Be2As2O7 (space group Fd-3m), at 300 K | ML-DFT (r2SCAN) | isotope-pure lattice thermal conductivity (LTC) 16.9 W/m·K
amorphous Te84In12Pa4 oxide | ML-DFT (r2SCAN) (remark: a learned potential made the glass) | total dielectric constant (electronic + ionic) 21.4
Pb(001) bonded to Mo-ended SrMoO₃(001) | ML-r²SCAN+rVV10 (remark: this method failed a lab check) | ideal work of separation (W_sep) 0.91 J m⁻²
TiSi2 on ZnTe(110) | ML-DFT (r2SCAN) | interfacial energy 1.21 J m⁻²
monolayer Bi2Te3 on Td-WTe2 | ML-r²SCAN+rVV10 with HSE06 band edges (remark: this method failed a lab check) | electron barrier height -0.25 eV
stack of two Ta₂PtS₆ monolayers | ML-r²SCAN+rVV10 (remark: this method failed a lab check) | interfacial work of separation 0.342 J m⁻²
amorphous Zr57Nb23Hf20 oxide | ML-r²SCAN with HSE06's shift (remark: a learned potential made the glass; this method failed a lab check) | predicted Tauc bandgap E_g 4.43 eV
Pd₂SeO₅ (space group P2₁) | ML-r²SCAN+rVV10 | formation energy from the elements -0.59 eV per atom